Machine-learning estimates, not calculations

[surrogate HSE06] tetragonal SrTiO3 [I4/mcm], K on Ti's site next to Mo on Sr's site: E_bind (isolated defects minus complex) for K_Ti× + Mo_Sr•••• -> (K_Ti-Mo_Sr)•••• = 0.39 eV